Machine-learning estimates, not calculations

According to estimated HSE06, a complex of a Hf vacancy and a Te substitutional on O in baddeleyite-type HfO$_{2}$ has a binding energy (positive if they attract) (between neutral defects) of 6.75 eV.

At the ML-predicted HSE06 level, O on C's site next to interstitial K in 4H-SiC (space group P63mc) shows a binding energy (positive if they attract) (between neutral defects) of 1.03 eV.

At the ML-predicted HSE06 level, Li on Al's site next to interstitial Co in alpha-Al2O3 (space group R-3c) shows a binding energy (positive if they attract) (Li_Al(-2) + Co_i(0) → Li_Al–Co_i(-2)) of 0.52 eV.